Calculated results with some random noise added

diamond, nearest-neighbor pair of P replacing a C atom and Mg substituting for C | approximate HSE06 | binding energy (positive if they attract) (Mg_C(0) + P_C(+1) → Mg_C–P_C(+1)) 1.85 eV
2H-WSe2, complex of interstitial H and one Mo atom in place of a host W atom at nearest-neighbour separation | approximate HSE06 | binding energy (attraction positive) for Mo_W(0) + H_i(+1) → Mo_W–H_i(+1) 0.09 eV
4H-SiC, substitutional Sc on the Si site adjacent to Sc occupying one Si site | approximate HSE06 | binding energy, neutral complex from neutral partners -0.18 eV
quartz (SiO2) [P3221], Hf replacing a Si atom paired with an extra, interstitial O atom | approximate HSE06 | binding energy (positive if they attract) (Hf_Si(0) + O_i(+1) + h⁺ → Hf_Si–O_i(+2)) 1.86 eV
ZnSe, Li_Zn + V_Zn complex carrying total charge -3, zinc-blende | approximate r2SCAN (remark: The guest and the vacancy have formal charges of one sign, so they may repel, and be kept together only by the definition) | migration energy (in all three dimensions) 1.35 eV
wurtzite AlN, nearest-neighbor pair of a V_Al vacancy and substitutional Mg on the Al sublattice | approximate HSE06 (remark: Mg_Al–v_Al can rearrange into a lower defect; v_Al can rearrange into a lower defect) | stabilization energy of the pair in Mg_Al(-1) + v_Al(+1) → Mg_Al–v_Al(0) 0.6 eV
monoclinic HfO2, calcium in place of one hafnium atom | approximate HSE06 (remark: the host may rearrange around Ca_Hf(0)) | energy of the 0/-2 transition above the valence band top 0.86 eV
diamond cubic Si [Fd-3m], Ge_Si-Ni_i complex | approximate HSE06 (remark: Ge_Si–Ni_i(0) is lower with its parts further apart) | binding energy (positive if they attract) (Fermi level at mid-gap) 0.1 eV